# Estimates from a network trained on simulations for possibly hypothetical materials

When amorphous Ga2O3-doped B2O3 (18 mol% Ga2O3) is calculated with ML-DFT (r2SCAN) (remark: a learned potential made the glass), the static dielectric constant is 4.5.
We ran ML-DFT (r2SCAN) on a-SnO2-ZnO-In2O3 (28.4 mol% ZnO and 13.6 mol% In2O3, balance SnO2) (remark: a learned potential made the glass) and found that its static dielectric constant is 15.
We ran ML-DFT (r2SCAN) on amorphous B73Sr18La9 oxide (remark: a learned potential made the glass) and found that its static dielectric constant is 8.
When a-ZrO2-TeO2-Bi2O3-PbO (molar ratio 46.9:24.6:11.7:16.8) is calculated with ML-DFT (r2SCAN) (remark: a learned potential made the glass), the static dielectric constant is 21.